Estimates from a network trained on simulations for real and hypothetical materials (not calculations)

Q: What does ML-HSE06 give for Cr3Co15Sn2Te40 [No. 139]?
A: The predicted bandgap energy is 0.00 eV.

Task: estimate the ML-HSE06 result for TiZnGePb3O10 [No. 2].
Answer: predicted bandgap energy 1.54 eV